Estimates for ideal, clean interfaces

With ML-predicted r2SCAN+rVV10, we obtain for a cubic Cu<sub>3</sub>Au(110)/B2 VTc(111) junction an interfacial work of separation of 4.19 J/m2.